{"compound": "Bi2OSe2", "space_group": "P4/nmm", "system": "O migration by the vacancy mechanism, charge: -2, path: the easiest", "method": "ML-r²SCAN+rVV10 on a learned potential's paths", "migration energy ΔEm [eV]": 0.44}